{"compound": "Ge2O48PbRb7S7V7", "space_group": "P1, triclinic", "system": "vacant oxygen site, in the growth limit that most favours this defect", "method": "ML-r2SCAN with HSE06 band edges", "remark": "further charges may be stable", "defect formation energy with E_F halfway between the VBM and CBM [eV]": 0.27}
{"compound": "zincospiroffite (O8Te3Zn2)", "system": "arsenic on the tellurium site, in the growth limit that most favours this defect", "method": "ML-r2SCAN with HSE06 band edges", "remark": "further charges may be stable", "defect formation energy with E_F halfway between the VBM and CBM [eV]": 0.77}
{"compound": "MgSeTeZn", "space_group": "R3m, rhombohedral", "system": "titanium on the magnesium site, in the growth limit that most favours this defect", "method": "ML-r2SCAN+rVV10 with HSE06 band edges", "remark": "further charges may be stable", "defect formation energy with E_F halfway between the VBM and CBM [eV]": 1.16}
{"compound": "In2SeSn", "space_group": "I-42d, tetragonal", "system": "vacant indium site, in the growth limit that most favours this defect", "method": "ML-r2SCAN+rVV10 with HSE06 band edges", "remark": "further charges may be stable", "defect formation energy with E_F halfway between the VBM and CBM [eV]": 1.71}
{"compound": "AlBaFO4Sr2", "space_group": "I4/mcm, tetragonal", "system": "magnesium on the aluminum site, in the growth limit that most favours this defect", "method": "ML-r2SCAN with HSE06 band edges", "remark": "further charges may be stable", "defect formation energy with E_F halfway between the VBM and CBM [eV]": -0.81}
{"compound": "strontium hexafluorozirconate", "space_group": "Cmme, orthorhombic", "system": "lanthanum on the strontium site, in the growth limit that most favours this defect", "method": "ML-r2SCAN with HSE06 band edges", "remark": "further charges may be stable", "defect formation energy with E_F halfway between the VBM and CBM [eV]": -2.37}
{"compound": "AgAs2Ga3Se2", "space_group": "P-4m2, tetragonal", "system": "silicon on the gallium site, in the growth limit that most favours this defect", "method": "ML-r2SCAN with HSE06 band edges", "remark": "further charges may be stable", "defect formation energy with E_F halfway between the VBM and CBM [eV]": 0.38}
{"compound": "SiS2", "space_group": "P21/c", "system": "S on Si's site, in the growth that favours it most", "method": "ML-r2SCAN+rVV10 with HSE06 band edges", "remark": "further charges may be stable", "defect formation energy with E_F halfway between the VBM and CBM [eV]": 2.13}